Output of a DFT surrogate (not simulated directly)

Calculations on the ErS–Ge(111) interface with ML-r2SCAN with HSE06 band edges (remark: this method failed a lab check; 4f levels left out) yield an n-SBH of 0.6 eV.
With ML-r2SCAN with HSE06 band edges, we obtain for the Pt3Ga–H-terminated diamond(100) interface (remark: this method failed a lab check) an n-SBH of 4.9 eV.
With ML-r2SCAN with HSE06 band edges, we obtain for the IrSi–O-terminated diamond(100) interface (remark: this method failed a lab check) an n-SBH of 3.2 eV.
With ML-r2SCAN with HSE06 band edges, we obtain for Tl on β-Ga2O3(100) (remark: this method failed a lab check) an n-SBH of 0.3 eV.
Calculations on the V3Si–4H-SiC(0001) interface with ML-r2SCAN with HSE06 band edges (remark: this method failed a lab check) yield an n-SBH of 0.9 eV.
With ML-r2SCAN with HSE06 band edges, we obtain for Er2Pt on Ga2AsP(001) (remark: this method failed a lab check; 4f levels left out) an n-SBH of 0.7 eV.
With ML-r2SCAN with HSE06 band edges, we obtain for TaPd3 on Ge(001) (remark: this method failed a lab check) an n-SBH of 0.6 eV.
Calculations on the Nb3Pt–3C-SiC(100) interface with ML-r2SCAN with HSE06 band edges (remark: this method failed a lab check) yield an n-SBH of 0.5 eV.
Calculations on PdCu on 3C-SiC(001) with ML-r2SCAN with HSE06 band edges (remark: this method failed a lab check) yield an n-SBH of 0.7 eV.
With ML-r2SCAN with HSE06 band edges, we obtain for the Yb3Si5–N-terminated diamond(100) interface (remark: this method failed a lab check) an n-SBH of 3.3 eV.
With ML-r2SCAN with HSE06 band edges, we obtain for the Ti4P3–Si(110) interface (remark: this method failed a lab check) an n-SBH of 0.4 eV.
With ML-r2SCAN with HSE06 band edges, we obtain for the NbNi3–Si(100) interface, with O segregated at the interface (remark: this method failed a lab check) an n-SBH of 0.5 eV.